| Crystal | Symmetry | System | Functional | Result |
|---|---|---|---|---|
| La6 S4 Y5 Zr5 | #221 | - | ML-r2SCAN meta-GGA | longitudinal wave velocity 4.30 km s⁻¹ |
| La8 Mg14 N32 P7 Ta1 Zn2 | #149 | - | ML-r2SCAN meta-GGA | maximum longitudinal piezoelectric modulus e 0.85 C/m² |
| La2Ni3Zn | P63/mmc | - | ML-r2SCAN meta-GGA | imaginary part of the interband dielectric function at 1 eV 42.0 |
| S2 Sc6 Se3 Si1 | #12 | - | ML-r2SCAN+rVV10 | imaginary part of the interband dielectric function at 5 eV 7.34 |
| Al3 F1 Te3 | #4 | - | ML-r2SCAN+rVV10 and r2SCAN | conduction-band polaron binding energy 25 meV |
| P-6m2 MoP(10-11) on P6/mmm TaB2(10-11) | - | - | ML-r2SCAN+rVV10 | contact potential difference (CPD) -0.06 eV |
| Cu3 O1 P1 Se3 | #8 | - | ML-r2SCAN meta-GGA | maximum thickness-shear electromechanical coupling coefficient k² 2.3 % |
| PtF4 | Fdd2 | (010) surface | ML-r2SCAN meta-GGA | height of occupied surface states above the valence-band maximum (VBM) 0.62 eV |